Formula; Symmetry; Method; Remark; Result
AlAs1−xSbx (x = 0.25)/AlAs1−xPx (x = 0.4375) heterojunction, strained to GaAs (001); -; ML-HSE06+SOC; this method failed a lab check; band offset CBM(AlAs0.5625P0.4375) − CBM(AlAs0.75Sb0.25) -0.16 eV
Ba3 Cd1 O4; No. 123; ML-r2SCAN; -; ε_elec from r2SCAN 4.40